Surrogate-model predictions

The Te_Si-Cu_i pair in silicon was studied in estimated HSE06 (remark: shallow levels aren't counted), where its +2/+1 charge-state transition energy above the VBM equals 0.32 eV. A complex of Be on the Hf sublattice and Se at a site normally held by O at nearest-neighbour separation in monoclinic HfO2 in P21/c was studied in surrogate HSE06 (remark: shallow levels aren't counted), where its E(+6/+4) − E_VBM equals 0.48 eV. Within ML-estimated HSE06, the nearest-neighbour pair of Mo on the Ga sublattice and one S atom in place of a host O atom in β-Ga2O3 (remark: shallow levels aren't counted) is found to have a location of ε(+2/+1) above the valence band edge of 1.97 eV. The nearest-neighbour configuration of a vacant N site and the N vacancy in wurtzite GaN in P63mc was studied in ML-HSE06 (remark: shallow levels aren't counted), where its transition level for +1/0 relative to the VBM equals 2.48 eV. Within ML-HSE06, interstitial Cu next to interstitial Na in alpha-quartz SiO2 in P3221 (remark: shallow levels aren't counted) is found to have a thermodynamic +3/+2 level above the valence band of 0.91 eV. Ge substituting for Si and Al substituting for C on neighbouring sites in 3C-SiC was studied in estimated HSE06 (remark: shallow levels aren't counted), where its ε(+2/+1) above the valence band maximum equals 0.39 eV. As substituting for N in the first coordination shell of Mn on the Al sublattice in wurtzite AlN was studied in ML-HSE06 (remark: shallow levels aren't counted), where its (+2/+1) level measured from the valence band maximum equals 1.19 eV. Within surrogate HSE06, the Nb_Zr-Li_i pair in monoclinic ZrO2 in P21/c (remark: shallow levels aren't counted) is found to have a +1/0 level relative to the VBM of 4.12 eV. Nitrogen on the oxygen site paired with titanium substituting for silicon in hafnon, HfSiO4 was studied in surrogate HSE06 (remark: shallow levels aren't counted), where its thermodynamic charge transition level (0/-1) from the valence band equals 2.6 eV. A single P atom replacing N paired with the P_Si substitutional defect at nearest-neighbour distance in β-Si3N4 in P63/m was studied in ML-estimated HSE06 (remark: shallow levels aren't counted), where its ε(+1/-1) − E_V equals 3.55 eV. The 1NN complex of the C_O substitutional defect with Cu on the Zn sublattice in wurtzite ZnO was studied in estimated HSE06 (remark: shallow levels aren't counted), where its ε(0/-1) referenced to the valence band edge equals 1.94 eV. Be replacing an Y atom paired with a N_O substitution in bixbyite Y2O3 was studied in estimated HSE06 (remark: shallow levels aren't counted), where its ε(+4/+3) referenced to the valence band edge equals 0.58 eV. Within surrogate HSE06, Te replacing an O atom beside substitutional O on the Al sublattice in sapphire (Al2O3) (remark: shallow levels aren't counted) is found to have a (+5/+3) level measured from the valence band maximum of 0.3 eV. Within estimated HSE06, the first-neighbour pair formed by interstitial F and Zr occupying one Be site in wurtzite BeO (remark: shallow levels aren't counted) is found to have a transition level above valence band (-1/-3) of 8.74 eV. Within surrogate HSE06, Mg on the Ge sublattice and Ca at a site normally held by Ge side by side in α-quartz GeO2 (remark: shallow levels aren't counted) is found to have a thermodynamic charge transition level (-3/-4) from the valence band of 4.69 eV. La substituting for Hf as a nearest neighbour of Zn at a site normally held by Zr in Hf0.5Zr0.5O2 in hafnia's polar orthorhombic form, with Hf and Zr in alternate (001) planes was studied in ML-predicted HSE06 (remark: shallow levels aren't counted), where its E(0/-1) − E_VBM equals 0.97 eV. Within ML-estimated HSE06, a nearest-neighbor pair of a Ni interstitial and K on the W site in 2H-WSe2 (remark: shallow levels aren't counted) is found to have a E(-1/-2) − E_VBM of 0.89 eV. The 1NN complex of an interstitial Co atom with a vacant B site in cubic BN was studied in estimated HSE06 (remark: shallow levels aren't counted), where its thermodynamic charge transition level (+2/+1) from the valence band equals 0.35 eV. Within ML-predicted HSE06, Li substituting for Ga next to the O_i defect in zinc-blende GaAs in F-43m (remark: shallow levels aren't counted) is found to have a position of the 0/-1 level above the VBM of 0.35 eV. Within ML-predicted HSE06, Cu at a site normally held by Ce immediately neighbouring the Ni-on-Ce substitution in fluorite CeO2 (remark: shallow levels aren't counted) is found to have an energy of the -2/-3 transition above the valence band top of 1.67 eV. Sc on Al's site next to interstitial Cl in zinc-blende AlAs was studied in estimated HSE06 (remark: shallow levels aren't counted), where its transition level above valence band (+1/-1) equals 1.21 eV.